formula; symmetry; functional; distance to the next valence band [eV]
triclinic Al1 Cd1 In1 Se3 Te1; P1; ML-r2SCAN+rVV10; 0.116
triclinic C15H12Cl4Te; P-1; ML-r2SCAN+rVV10; 0.080
monoclinic Ag1 La5 S8; C2; ML-r²SCAN; 0.070
orthorhombic O7 P2 Sb1 Y1; Imma; ML-r²SCAN; 0.214
C8H16P2NiS2; C2/c; ML-r2SCAN+rVV10; 0.023
monoclinic Ba1 H17 O16; P21; ML-r2SCAN+rVV10; 0.006
monoclinic TiTl2H5C6SeCl9; C2/c; ML-r2SCAN+rVV10; 0.019
Sc3TiTl2In3Se12; C2/m; ML-r2SCAN+rVV10; 0.093
orthorhombic O5 Sc2 Zr1; Cmcm; ML-r²SCAN; 0.172
triclinic C21H28Br6O3; P1; ML-r2SCAN+rVV10; 0.111
cubic GaF3 (gallium fluoride); Pm-3m; ML-r²SCAN; 0.000
RbTlZnF4; I4mm; ML-r²SCAN; 0.806
monoclinic Ga1 H1 O4 Te1; C2/m; ML-r²SCAN; 0.168
monoclinic Mo1 O8 Sr1 Zr2; C2/m; ML-r²SCAN; 0.248
H2SO3; P212121; ML-r2SCAN+rVV10; 0.000
tetragonal Ag2 O4 Ra1; I41/a; ML-r²SCAN; 0.001